Crystal, Functional, Result
P-4m2 AlInAs2(100) [zincblende (110)] deposited on P3_121 GeO2(10-11), ML-r2SCAN+rVV10 with HSE06 band edges, valence-band offset (AlInAs2 minus GeO2) 3.66 eV
F-43m GaP(110) deposited on R3m Sb2TeSe2(0001), ML-r2SCAN+rVV10 with HSE06 band edges, valence-band offset (GaP minus Sb2TeSe2) -0.35 eV